Estimated by a model fitted to DFT

Calculations on a N–Cl defect pair (N$_{i}$–Cl$_{C}$) in 4H-carborundum with estimated hybrid DFT (HSE06) (remark: shallow levels aren't counted) yield a (−1/−2) double acceptor level above the valence band of 3.13 eV.
Calculations on a Te–Mg defect pair (Te$_{O}$–Mg$_{Hf}$) in monoclinic hafnium(IV) oxide [P2$_{1}$/c, #14] with ML-hybrid DFT (HSE06) yield a pair binding energy for Mg$_{Hf}$[0] + Te$_{O}$[+6] ⇌ (Mg$_{Hf}$-Te$_{O}$)[+6] (isolated defects minus complex) of 3.78 eV.
With ML-predicted hybrid DFT (HSE06), we obtain for interstitial Cr next to interstitial Ga in wurtzite GaN [P63mc] (remark: shallow levels aren't counted) a (+5/+4) transition level below the conduction band of 2.58 eV.
Calculations on K on Si's site next to interstitial Cr in diamond cubic Si [Fd-3m] with estimated hybrid DFT (HSE06) yield a pair binding energy for K$_{Si}$[−2] + Cr$_{i}$[+1] ⇌ (K$_{Si}$-Cr$_{i}$)[−1] (isolated defects minus complex) of 1.55 eV.
Calculations on Hf on Al's site next to P on O's site in α-Al2O3 [R-3c] with ML-estimated hybrid DFT (HSE06) yield a pair binding energy for Hf$_{Al}$[0] + P$_{O}$[−1] ⇌ (Hf$_{Al}$-P$_{O}$)[−1] (isolated defects minus complex) of 0.6 eV.
With ML-hybrid DFT (HSE06), we obtain for a Be–Sc defect pair (Be$_{i}$–Sc$_{Al}$) in wurtzite aluminium nitride a pair binding energy for Sc$_{Al}$[0] + Be$_{i}$[0] ⇌ (Sc$_{Al}$-Be$_{i}$)[0] (isolated defects minus complex) of 0.51 eV.
Calculations on a Mn–Si defect pair (Mn$_{i}$–Si$_{Ga}$) in beta-gallium sesquioxide with ML-hybrid DFT (HSE06) yield a pair binding energy for Si$_{Ga}$[+1] + Mn$_{i}$[0] ⇌ (Si$_{Ga}$-Mn$_{i}$)[+1] (isolated defects minus complex) of -0.02 eV.